Neural-network predictions for known or invented materials (not first-principles results)

compound & functional & remark & electron barrier [eV] \\
\hline
Si/amorphous Ta$_{x}$Si$_{1-x}$O$_{2}$ (x = 0.7) interface & ML-r2SCAN with hybrid band edges, after melting in r2SCAN & this method failed a lab check & 0.84 \\
amorphous Y0.8Hf0.2O0.97N0.42 on GaN & ML-r2SCAN with hybrid band edges & a learned potential made the glass; this method failed a lab check & 1.00 \\